a Tc₃Ta gate electrode on a-Al₂O₃, interfacial oxygen 7 nm⁻² was studied in ML-r²SCAN (remark: a learned potential made the glass), where its unrelaxed work of separation equals 2.15 J/m².
Na2MnCoH6 [Fm-3m] was studied in ML-r²SCAN, where its energy of formation equals -0.15 eV per atom.
Within ML-r²SCAN, In in Ir at 400 K is found to have a free energy of segregation to grain boundaries of -0.83 eV.
the (0001) Al₂Zr₂Ge₂P surface [R3̄m, rhombohedral] was studied in ML-r²SCAN, where its adsorption energy of H by r2SCAN equals -0.28 eV.
a film of Na(110) on LaSe(100) was studied in ML-r2SCAN+rVV10 (remark: this method failed a lab check), where its work of separation equals 0.50 J/m².
Ni₂VMgSrF₁₀ [C2/c, monoclinic] was studied in ML-r2SCAN+U and HSE06, where its electronic permittivity equals 2.19.
Within ML-r2SCAN+rVV10, Nb₂SiGe₂Mo₄O₂₁ [C2/m, monoclinic] is found to have a mean electron mass of 2.14 electron masses.
Within ML-r2SCAN+rVV10, monolayer Bi2Se3 on VN(100) is found to have a unrelaxed work of separation of 0.56 J/m².
La-Zr-Al-O glass (cation ratio La:Zr:Al = 78:14:8) was studied in ML-r2SCAN with HSE06's shift (remark: a learned potential made the glass; this method failed a lab check), where its predicted Tauc gap equals 5.09 eV.
the BaₓCa₁₋ₓTiO₃ (x = 0.5)/SrTiO₃ heterojunction on CaTiO₃(001) was studied in an ML model of a dielectric-dependent hybrid+SOC (remark: this method failed a lab check), where its hole barrier from the first layer into the second equals 0.03 eV.
monolayer α-In2Se3 (octahedral In down) on HfTe2 was studied in ML-r2SCAN+rVV10 with HSE06 band edges (remark: this method failed a lab check), where its electron barrier equals -0.16 eV.
the TaC(100)/TiO₂(110) [P4₂/mnm] interface was studied in ML-r2SCAN+rVV10 with HSE06 band edges (remark: this method failed a lab check), where its electron barrier equals 0.45 eV.
Pt(001) on YAlO3(100) (orthorhombic perovskite structure) was studied in ML-r2SCAN+rVV10 (remark: this method failed a lab check), where its work of separation equals 1.57 J/m².
Mg3Ga6Zn [Pnma] was studied in ML-r²SCAN, where its energy of formation equals -0.07 eV per atom.
Within ML-DD-RSH-CAM, ordered Rb₀.₅Na₀.₅YO₂ [P6₃/mmc, hexagonal] is found to have a predicted band gap of 7.15 eV.
Within ML-r²SCAN, Ru₆MnTa₅ [Immm, orthorhombic] is found to have a shear modulus of 102 GPa.
Within ML-r²SCAN, Rb2AlInSe4 [P-6] is found to have a hole mass of 1.65 m_e.
Si₂₇.₉Al₇.₆Ti₂.₇O₄₀.₂N₂₁.₆ glass was studied in ML-r²SCAN (remark: a learned potential made the glass), where its formation energy equals -2.22 eV/atom.
glassy Sn-Nb-Ge (32 at.% Nb and 18 at.% Ge, balance Sn) was studied in ML-r²SCAN (remark: a learned potential made the glass), where its static dielectric constant equals 22.8.
Within ML-r2SCAN+rVV10, the (21̄1̄3) Mn₄Sc₂Ca₂Sr₂S₁₁ surface [R3, rhombohedral] (from the bulk band edges) is found to have an ionization potential of 5.10 eV.
Within an ML model of the study of a defect (r2SCAN+rVV10, against HSE06's band edges), hydrogen at an interstitial site (Hᵢ) in AlSbTe₃ [R3m, rhombohedral] (remark: further charges may be stable) is found to have a defect's formation energy in mid-gap, under the growth that favours it of 1.20 eV.
Within ML-HSE06+SOC, the InₓGa₁₋ₓSb (x = 0.4375)/In₀.₀₆₂₅Al₀.₉₃₇₅As₀.₃₇₅Sb₀.₆₂₅ heterojunction on InAs(001) (remark: this method failed a lab check) is found to have a hole barrier from the first layer into the second of 0.72 eV.
the (011̄2) Sn₂Sc₃Pm₃C₂ surface [R3̄m, rhombohedral] was studied in ML-r²SCAN, where its surface energy equals 1.22 J/m².
amorphous Al53Si25Sc22 oxide was studied in an ML model of a learned potential, where its density equals 2.91 g/cm³.